Estimates, from a fitted model

Columns: ML-estimated shear modulus [GPa]; ML-estimated volume per atom [Å³]
Cr0.92Si0.08, 122 11.81
V16CuO27, 75 10.03
Cs2CoO2, 10.5 24.6
BaNdScO4 (P21/c), 66 15.21
V2GaSe, 54 15.48
LaCr2 (Fd-3m), 20.4 19.62
Er2Se2O7, 39.4 13.91
Y0.3Cu0.7, 24.9 17.58
SiC0.9153Ir0.1017B0.015, 144 11.22
NaSiHO2 (Pbcm), 24.4 12.40
Na2As0.8Bi4.2AuO11, 26.1 15.20
Rb2Sn3, 8.6 39.9
AsMo2, 82 15.34
BaSn0.95Pb0.05O3, 100 13.91
Mg3AgF7, 40.1 11.77
CaSc2, 19.7 30.2